In2Zr3Zn2 (I4/mmm), (110) surface | ML-RPBE | O adsorption energy (RPBE): -2.3 eV
monolayer Bi2Te3 on PtTe2 | ML-r2SCAN+rVV10 with HSE06 band edges (remark: this method failed a lab check) | Schottky barrier to the conduction band: -0.6 eV